Compound & Space group & System & Functional & Remark & Result \\
\hline
Ba6GaAg3B2S12 & P21 & (001)-oriented surface & ML-r2SCAN+rVV10 & - & surface energy σ 0.6 J/m² \\
Y2Ir4SnGe3 & P-4m2 & - & ML-DFT-r2SCAN & - & ΔHf -0.8 eV per atom \\
Sc2Be4C5 & C2/m & (100)-oriented surface & ML-DFT-r2SCAN & - & surface energy σ 1.7 J/m² \\
Ta4GaO2F13 & P1 & - & ML-DFT-r2SCAN & - & ΔHf -3.1 eV per atom \\
ZnVMoO4 & Fmm2 & - & ML-r2SCAN+U & - & estimated band-gap energy 1.2 eV \\
Sc7MnFe4Si17Ag7 & Pn-3m & - & ML-DFT-r2SCAN & - & estimated band-gap energy 0.0 eV \\
MoCoZn & I4mm & - & ML-DFT-r2SCAN & - & K0 183 GPa \\
Ce18Y8Hf9Sb6C28 & P-31m & - & ML-DFT-r2SCAN & - & ΔHf -0.7 eV per atom \\
Sc4Te3Se & Cmmm & neutral Se vacancy, Se-rich & ML-r2SCAN+rVV10 & - & formation enthalpy 4.4 eV \\
Fm-3m Pd(100) on R-3m LiCoO2(10-14), fit 2 & - & - & ML-r2SCAN+rVV10 & this method failed a lab check & work per unit area to separate the interface into two free surfaces 1.8 J/m² \\
Lu3Bi3SbAs3Cl14 & P4 & - & ML-r2SCAN+rVV10 & - & ΔHf -1.5 eV per atom \\
Ba8Ti7VN16 & P4mm & - & ML-DFT-r2SCAN & - & K0 110 GPa \\
a-SiO2/a-HfO2 (oxide layer: 75% La + 25% Ce) & - & - & ML-DFT-r2SCAN & a learned potential made the glass; this method failed a lab check; the HfO2 is largely crystalline & Vth shift -0.58 V \\
Zn2SiO4 & Pnma & lithium dopant on a zinc site (Li_Zn) & ML-DD-RSH-CAM & further charges may be stable & (0/+1) donor level above the valence band 0.9 eV \\
IrBiS & P213 & diffusion of interstitial sulfur, path: the easiest & ML-r2SCAN on a learned potential's paths & - & migration barrier Em 1.0 eV \\
LuBi3O6 & C222 & - & ML-r2SCAN+U & - & K0 63 GPa \\